Machine-learning estimates, not calculations

* monoclinic HfO2 in P21/c, Li on Hf's site next to interstitial H: estimated HSE06 binding energy of the complex (energy cost of separating the pair) for (Li$_{Hf}$-H$_{i}$)[−2] from Li$_{Hf}$[−3] + H$_{i}$[+1] 1.64 eV
* θ-aluminium oxide, Ge$_{Al}$–Sr$_{Al}$ complex: surrogate HSE06 (remark: shallow levels aren't counted) transition level ε(+1/+2) measured from the VBM 0.32 eV